Estimates, from a fitted model

For each compound: ML-estimated band gap energy [eV]; ML-estimated melting point [K]; ML-estimated bulk modulus [GPa]
Ga0.995Si0.005S | 2.57 1240 31.4
Te0.96Pd0.04 | 0.31 661 23.7
Ca2V3Se5O18 | 2.56 1073 48.9
trigonal Hg0.95Cd0.05S [P3121, trigonal] | 1.83 877 24.7
BaNi0.3Fe1.49Se3 | 0.26 1305 33.3
monoclinic Sb4Pb7S13 [C2/m, monoclinic] | 1.35 953 30.7
CeSbS2O | 0.97 1413 68
CsMgCO3F | 7.17 1168 54